| formula | space group | system | method | remark | result |
|---|---|---|---|---|---|
| Ag7S5SbTe4 | P-1, No. 2 | silver self-interstitial | ML-r2SCAN with HSE06 band edges | further charges may be stable | charge-state transition level (1+/0) under the CBM 0.0 eV |
| AlMn3N | Pm-3m, No. 221 | - | ML-DFT-r2SCAN | - | longitudinal sound velocity 6.1 km/s |